Learned estimates of DFT results:

- As1 Bi1 S3 (Pnma), (001) surface, from the bulk band edges: ML-HSE06 ionization potential (IP) 5.93 eV
- La2 O6 Pd1 Si1 (I4mm), (103) surface, from the bulk band edges: ML-HSE06 ionization potential (IP) 6.19 eV
- Sc2ZrSnO6 (R3), (10-17) surface, from the bulk band edges: ML-r2SCAN ionization potential (IP) 5.10 eV
- Ba1 Cd1 F7 Fe1 (P2/c), (010) surface, from the bulk band edges: ML-HSE06 ionization potential (IP) 9.37 eV
- Ag1 Ge1 Nd3 Se7 (P2_1), (100) surface, from the bulk band edges: ML-HSE06 (remark: 4f levels left out) ionization potential (IP) 5.41 eV
- Fr2SrF4 (I4/mmm), (111) surface, from the bulk band edges: ML-r2SCAN ionization potential (IP) 6.24 eV
- mercury sulfide (P4_2/m), (100) surface, from the bulk band edges: ML-HSE06 ionization potential (IP) 6.32 eV
- aluminum arsenide (F-43m), (110) surface, from the bulk band edges: ML-HSE06 ionization potential (IP) 5.78 eV
- NaLu6Sn2N9 (P-31m), (11-23) surface, from the bulk band edges: ML-HSE06 ionization potential (IP) 4.28 eV
- ordered CdTe0.2Se0.8 (I-4m2), (1110) surface, from the bulk band edges: ML-HSE06 ionization potential (IP) 5.95 eV
- Cl8 Pu2 Rb1 Tl1 (P2/m), (113) surface, from the bulk band edges: ML-HSE06 ionization potential (IP) 6.51 eV
- orthorhombic lanthanum cuprate, (010) surface, from the bulk band edges: ML-r2SCAN+U ionization potential (IP) 4.02 eV